Surrogate-model predictions

[ML-r2SCAN+rVV10] antifluorite K₂S(110)/cubic C(110) junction: work of separation = 0.81 J m-2
[ML-r2SCAN+rVV10] tetragonal MgF₂(100)/tetragonal SrHBr(001) junction: work of separation = 0.21 J m-2
[ML-r2SCAN+rVV10] Pm-3m RuAl(100) on P63/mmc Ho(10-10): work of separation = 4.81 J m-2
[ML-r2SCAN+rVV10] tetragonal HfSiS(001)/orthorhombic Sb₂S₃(100) junction (remark: this method failed a lab check: work of separation): work of separation = 0.31 J m-2